At the ML-DFT (r2SCAN) level, Ta2Si2Tc5Ge2W3 in I4/mmm, No. 139 shows a ρ(300 K) of 26.1 μΩ cm.
According to ML-DFT (r2SCAN), GaRh4V4 in I4/mmm, No. 139 has a predicted energy gap of 0.00 eV.
According to ML-DFT (r2SCAN), CaAlZn4Ga8 in R-3m, No. 166 has a plasma frequency of 6.26 eV.
According to ML-r²SCAN+rVV10, La4YScP6 in C2/m, No. 12 has a plasma frequency of 0.77 eV.
According to ML-r²SCAN+U and HSE06, VGa3Si2O9 in P-3 has an ε(0) of 8.7.
According to ML-HSE06 + spin-orbit coupling, the Al0.3125In0.6875P/Ga0.5625Al0.4375As heterojunction, (001) orientation, at the in-plane lattice constant of InAs (remark: this method failed a lab check) has a CBO (Al0.4375Ga0.5625As − In0.6875Al0.3125P) of -0.14 eV.
At the ML-r²SCAN+rVV10 level, glassy Si0.73B0.14Ti0.13Ox (remark: a learned potential made the glass) shows a density ρ of 2.28 g/cc.
According to ML-r²SCAN+rVV10 with HSE06 band edges, the Rb3AuO(100)/SrS(100) heterojunction has a VBO (Rb3AuO − SrS) of 0.79 eV.
According to ML-PBEsol + spin-orbit coupling, Ni3Pd4Au in P4/mmm has a ρ(300 K) of 5.6 μΩ cm.
At the ML-r²SCAN+rVV10 level, glassy Sn–Lu–Si–Se (73 at.% Sn, 15 at.% Lu, 8 at.% Si and 4 at.% Se) (remark: a learned potential made the glass) shows a density ρ of 6.89 g/cc.
At the ML-r²SCAN+rVV10 level, the (0001) facet of Nd2Sb12PtRh18 in P-6m2, No. 187 shows a surface energy of 1.56 J/m^2.
According to ML-r²SCAN+rVV10, a neutral arsenic vacancy in CaAs in P-62m, No. 189 (As-rich) has a formation energy E_f of 1.71 eV.